Surrogate-model predictions

compound & symmetry & system & method & result \\
\hline
calcium difluoride & Fm$\bar{3}$m & Ti–Hf defect pair ($\mathrm{Ti_{Ca}}$–$\mathrm{Hf_{Ca}}$) & ML-predicted HSE06 & pair binding energy (positive means attraction) for neutral pair from neutral constituents 0.58 eV \\
2H-tungsten(IV) selenide & - & vacancy–F defect pair ($\mathrm{V_{Se}}$–$\mathrm{F_{Se}}$) & ML-HSE06 & pair binding energy (positive means attraction) for $\mathrm{F_{Se}}^{×}$ + $\mathrm{V_{Se}}$′ -> ($\mathrm{F_{Se}}$-$\mathrm{V_{Se}}$)′ 0.56 eV \\
α-quartz silicon(IV) oxide & - & N–Zr defect pair ($\mathrm{N_{i}}$–$\mathrm{Zr_{Si}}$) & ML-estimated HSE06 & pair binding energy (positive means attraction) for $\mathrm{Zr_{Si}}^{×}$ + $\mathrm{N_{i}}^{•}$ -> ($\mathrm{Zr_{Si}}$-$\mathrm{N_{i}}$)$^{•}$ 0.49 eV \\
bixbyite scandium(III) oxide & - & Y–Si defect pair ($\mathrm{Y_{Sc}}$–$\mathrm{Si_{Sc}}$) & estimated HSE06 & pair binding energy (positive means attraction) for $\mathrm{Si_{Sc}}^{•}$ + $\mathrm{Y_{Sc}}^{•}$ -> ($\mathrm{Si_{Sc}}$-$\mathrm{Y_{Sc}}$)$^{••}$ 0.31 eV \\